## tetragonal SrCu9Zn4 in #140
ML-r2SCAN results
figure of merit ρλ along the optimal transport axis: 11.1 ×10⁻¹⁶ Ω m²

## orthorhombic Sn2InAu2 in #71
ML-r2SCAN results
figure of merit ρλ along the optimal transport axis: 9.9 ×10⁻¹⁶ Ω m²

## monoclinic Ba6BiSe2I3 in #12
ML-r²SCAN+rVV10 results
figure of merit ρλ along the optimal transport axis: 31.8 ×10⁻¹⁶ Ω m²

## Zr2Mo3Au4 in P21/c
ML-r2SCAN results
figure of merit ρλ along the optimal transport axis: 18.4 ×10⁻¹⁶ Ω m²